Approximate values from a learned model for possibly hypothetical materials (not first-principles results)

Ag3InO8P2 (space group C2/m), In–Ag antisite pair, charge: 0; ML-r2SCAN; ΔE for site exchange of a nearby atom pair: 1.80 eV